Estimates for ideal, clean interfaces

* Pnma Ru2Si(010) on F-43m InP(110): ML-r2SCAN+rVV10 (remark: this method failed a lab check: work of separation) ideal work of separation 2.48 J m⁻²
* Pm-3m HoRh(100) on Fd-3m Si(111): ML-r2SCAN+rVV10 (remark: this method failed a lab check: work of separation) ideal work of separation 4.2 J m⁻²